Surrogate-model predictions

formula, case, method, binding energy (energy released on pairing) for As_O••••• + Sr_Hf× → (As_O–Sr_Hf)••••• [eV]
baddeleyite-type hafnium oxide, arsenic–strontium complex (AsO–SrHf), ML-predicted HSE06 hybrid DFT, 3.28